KCr(CO3)2 (No. 148), (11-20) face; ML-DFT-r2SCAN; surface energy per unit area: 0.70 J m⁻²